# Predictions of a model fitted to DFT for materials that may not exist

| Crystal | Symmetry | Theory | Electron effective mass m* [m₀] |
|---|---|---|---|
| Al2Mn2Hf2Ca4O15 | P-3m1 | ML-r2SCAN+U | 2.38 |
| Na2MnBrO4 | Pmn21 | ML-r2SCAN | 7.0 |
| Al2YO3N | Cmcm | ML-r2SCAN | 0.53 |
| CuKC2 | P4/mmm | ML-r2SCAN | 0.44 |
| Ge11H9BrO4 | P21 | ML-r2SCAN+rVV10 | 1.06 |
| CuB5Te8 | P-42m | ML-r2SCAN+rVV10 | 0.45 |
| C14H14TiBr4O6 | P-1 | ML-r2SCAN+rVV10 | 14.9 |
| HoLa2Cs3Se6 | C2/m | ML-r2SCAN+rVV10 | 0.54 |